Surrogate-model predictions

- crystalline InGaZnO4, with Ga and Zn ordered in rows, one Al atom in place of a host Ga atom directly beside interstitial Na: ML-estimated HSE06 binding energy for Al_Ga(0) + Na_i(+1) → Al_Ga–Na_i(+1) 0.04 eV
- CaF2 [Fm-3m], substitutional K on the Ca site as a nearest neighbour of one Na atom in an interstitial position: estimated HSE06 binding energy with pair and constituents neutral 8.51 eV
- bixbyite In2O3, lanthanum atom occupying an indium site next to an extra, interstitial oxygen atom: ML-estimated HSE06 association energy for La_In(0) + O_i(0) → La_In–O_i(0) 0.51 eV
- A-type La2O3, Zr at a site normally held by La as a nearest neighbour of an extra H atom between lattice sites: ML-HSE06 binding energy (positive if they attract) (Zr_La(+1) + H_i(+1) → Zr_La–H_i(+2)) 0.4 eV